Estimates for ideal, clean interfaces

ML-estimated r²SCAN+rVV10 gives Pm-3m TiRu(100) on Pm-3m Ni3Si(100) a work of separation of 5.04 J/m^2. ML-estimated r²SCAN+rVV10 gives Fm-3m LaSb(100) on Pbcn AlTaO4(010) (remark: this method failed a lab check: work of separation) a work of separation of 1.62 J/m^2. ML-estimated r²SCAN+rVV10 gives a film of Ag(100) on Co₂AlSi₂(0001) a work of separation of 2.09 J/m^2. ML-estimated r²SCAN+rVV10 predicts that a film of ZrAl₃(101) on BaMoO₃(100) has a work of separation of 2.33 J/m^2.